aluminum rhodium oxide AlRhO3 (No. 148), (0001) surface plane | ML-r²SCAN | surface energy σ: 1.6 J/m²
KTi2H2F11 (P-1) | ML-r²SCAN | bulk modulus: 13 GPa
amorphous SiO2/HfO2 with an oxide layer of 75% B and 25% Lu | ML-r²SCAN (remark: a learned potential made the glass; this method failed a lab check; the HfO2 is largely crystalline) | change in threshold voltage: -0.18 V
magnesium palladium fluoride MgPdF6 (No. 148) | ML-r²SCAN | average lattice thermal conductivity κL at 300 K without isotope scattering (Boltzmann transport equation, r2SCAN): 11 W/(m·K)
sodium bismuth lead sulfide NaBiPbS4 (No. 2) | ML-HSE | high-frequency relative permittivity: 8
Zr8InNi2Sn intermetallic (No. 124) | ML-r²SCAN | estimated electronic band gap: 0.0 eV
zirconium tin carbide Zr2SnC (No. 194), (10-11) surface plane | an ML model of the study of adsorption in HSE06+D4 (starting from r2SCAN's structures) | ΔE_O* (HSE06+D4): -2.4 eV
P-4m2 CdZnTe2(100) [zincblende (110)] on Pcca BiGaO3(001) | ML-r2SCAN+rVV10 with HSE06 band edges | valence band offset (CdZnTe2 relative to BiGaO3): 1.9 eV
amorphous Fe68W7B25 (at.%) | ML-r²SCAN (remark: a learned potential made the glass) | energy of formation from the elements: 0.1 eV atom⁻¹
Na3YF6 (P21/m) | ML-r2SCAN+U | formation energy: -3.6 eV atom⁻¹
HfMgSc8Cu2Pt6 (P-3m1), (0001) surface | ML-RPBE | chlorine adsorption energy calculated with the RPBE functional: -2.1 eV
R-3m YOF(0001) on R-3c Cr2O3(10-11), fit 2 | ML-r2SCAN+rVV10 with HSE06 band edges | valence band offset (YOF relative to Cr2O3): -1.1 eV